{"formula": "V₂Mo₄Al₃N₃", "sg": "C2/c, No. 15", "xc": "ML-r2SCAN", "resistivity times mean free path [×10⁻¹⁶ Ω m²]": 17}
{"formula": "Fe₂TcSn₂Ir₉", "sg": "P4/mmm, No. 123", "xc": "ML-r2SCAN", "cohesive energy with spin-orbit coupling [eV/atom]": 5.7}
{"formula": "KTlRe₂O₈", "sg": "P1, No. 1", "xc": "ML-r2SCAN", "gap slope with pressure [meV/GPa]": -169}
{"formula": "Al₂Sn(BO₃)₂F₂", "sg": "I4₁/amd, No. 141", "case": "nitrogen dopant on an oxygen site (N_O)", "xc": "ML-HSE06", "remark": "further charges may be stable", "transition level below conduction band (0/-1) [eV]": 3.4}